Machine-learning estimates, not calculations

Formula; Symmetry; System; Functional; Remark; Result
beta-Si3N4; P63/m; Be on Si's site next to Zn on Si's site; ML-estimated HSE; -; association energy (positive means attraction) for Be_Si[0] + Zn_Si[0] + h⁺ ⇌ (Be_Si–Zn_Si)[+] 1.03 eV
BN; F-43m; C on N's site next to interstitial Li; ML-estimated HSE; -; association energy (positive means attraction) for EF at midgap 1.26 eV
m-zirconium oxide; -; Cu_i–Cu_i; ML-HSE; shallow levels aren't counted; ε(3+/2+) − Ev 2.18 eV
zinc-blende GaAs; F-43m; Sc on Ga's site next to interstitial C; ML-estimated HSE; shallow levels aren't counted; Ec − ε(0/-) 0.28 eV
gallium(III) nitride; -; Sn_Ga–N_i; ML-predicted HSE; shallow levels aren't counted; ε(2+/+) − Ev 1.15 eV
alpha-quartz silicon dioxide; P3221, #154; Be_Si–Lu_Si; estimated HSE; -; association energy (positive means attraction) for neutral defects 2.61 eV
hafnon (hafnium orthosilicate); -; V_Hf–Be_i; ML-estimated HSE; -; association energy (positive means attraction) for V_Hf[0] + Be_i[2+] ⇌ (V_Hf–Be_i)[2+] 2.21 eV
beta-gallia; -; La_Ga–V_Ga; ML-predicted HSE; shallow levels aren't counted; ε(2-/3-) − Ev 2.28 eV